Output of a DFT surrogate for materials that may not exist (not calculations).

Ca3 Pt2 Zn1 in #167 | ML-r2SCAN | Im ε$_{inter}$ at ħω = 1 eV 24
Pb3BiO3 in C2/m | ML-r2SCAN | cohesive energy per atom with spin-orbit coupling (SOC) 3.1 eV atom⁻¹